Estimates from a network trained on simulations for real and hypothetical materials (not simulated directly)

TiAl(101)/CaMoO₄(112) stack by ML-r2SCAN+rVV10 (remark: this method failed a lab check) => reversible work per unit area to separate the interface into two free surfaces 1.71 J/m2
Rh(111) on NbC(110) (rock salt structure) by ML-r2SCAN+rVV10 (remark: this method failed a lab check) => reversible work per unit area to separate the interface into two free surfaces 4.91 J/m2
Ag(111)/RuO₂(110) stack by ML-r2SCAN+rVV10 (remark: this method failed a lab check) => reversible work per unit area to separate the interface into two free surfaces 1.45 J/m2
Au(111)/Mg-terminated KMgF₃(001) stack by ML-r2SCAN+rVV10 (remark: this method failed a lab check) => reversible work per unit area to separate the interface into two free surfaces 0.48 J/m2